Compound, Space group, Functional, Estimated E_gap [eV]
K2Sr(SeO4)2, R-3m, ML-r2SCAN meta-GGA, 4.90